Estimates, from a fitted model

Columns: ML-estimated fundamental gap [electronvolts]; ML-estimated fusion temperature [K]; ML-estimated thermal conductivity λ [W/(m K)]
Cs2AgBi0.15Sb0.85Br6 is 2.14 800 0.364
Ho0.94Er0.06Sr2O4 is 4.04 2100 1.60
BaCr₉.₈Bi₀.₂O₁₅ is 2.18 2100 4.95
Li₃ZnB₅O₁₀ is 4.69 1100 2.91
Ba₀.₆InSe₅SmSr₁.₄ (Cmc2₁, #36) is 2.25 1400 0.62
K2SnAs2 is 1.18 910 1.27
Na2ScI5 is 2.82 820 0.72
Ba₀.₉₅Pb₀.₀₅TeCl is 1.72 1100 0.73
La3LiSnSe7 is 1.93 1400 0.74
NiO0.89F0.11 is 3.79 2000 12.9
Ga4Ge0.6Sn0.4S7 is 2.92 1200 1.34
Ce₀.₀₂Sm₀.₉₈N is 1.29 2700 4.80
NaYb(SbS3)2 is 1.31 1000 0.97
V₂S₃.₅O₁.₅ is 0.95 880 2.97
FeTlBr₃ is 2.69 750 0.64
BaCl₀.₉₄H₀.₀₆F is 7.56 1200 1.76